# Approximate values from a learned model for possibly hypothetical materials (not first-principles results)

[ML-r2SCAN+rVV10 with HSE06 band edges] ordered Zn0.25Cd0.75Se (Pmn2_1), zinc-site manganese (MnZn), at the defect's most favorable μ limit (remark: further charges may be stable): formation energy with Fermi level in mid gap = -0.11 eV
[ML-r2SCAN] promethium platinum oxide (Pm2PtO5) (P-1): mean lattice thermal conductivity with one isotope of each element at 300 K by the Boltzmann equation in r2SCAN = 4.8 W/(m K)
[ML-r2SCAN] intermetallic WNi7 (Pna2_1), paired Ni-on-W and W-on-Ni antisites, charge: 0: energy to exchange two nearby atoms = 0.37 eV
[ML-r2SCAN+U] Ba2CeNiIrSe8O5 (P-1): hole mass = 5.2 m_e
[ML-r2SCAN+rVV10] CaMgSbI (R-3m): formation energy = -1.24 eV/atom
[ML-r2SCAN] Ti3PtC (Imma): plasma frequency = 2.39 eV
[ML-r2SCAN+U] MnP3O9 (P2_12_12_1), (013) surface plane: surface energy = 0.86 J/m2
[ML-HSE06 + SOC] interface of InxGa1−xP (x = 0.5) with AlxGa1−xAs (x = 0.5), pseudomorphic on In0.5625Al0.4375P(001) (remark: this method failed a lab check): electron barrier from the first layer into the second = 0.22 eV
[ML-r2SCAN] intermetallic Al10FeCuW4 (I4/m): formation energy = -0.11 eV/atom
[ML-r2SCAN+U] Ti2Ni(SeO4)2·2H2O (P-1): bulk modulus = 51.5 GPa
[ML-RPBE] barium rhodium germanide (BaRh2Ge2) (I4/mmm), (103) surface plane: adsorption energy of H by RPBE = -0.20 eV
[ML-r2SCAN+rVV10] Ca5(ZrN2)2 (C2/m): estimated band gap = 0.00 eV
[ML-r2SCAN] NbIrSi (Ima2), Ir and Nb on each other's sites, charge: 0: energy to exchange two nearby atoms = 2.59 eV
[ML-r2SCAN] glassy Co–Nb–Si (73 at.% Co, 14 at.% Nb and 13 at.% Si) (remark: a learned potential made the glass): density = 8.36 g/cm³
[ML-r2SCANh] Tl3NaCu2U2S (P2_1): estimated band gap = 0.06 eV
[ML-r2SCAN] intermetallic Pd3Mg (I4/mmm), paired Mg-on-Pd and Pd-on-Mg antisites, charge: 0: energy to exchange two nearby atoms = 0.48 eV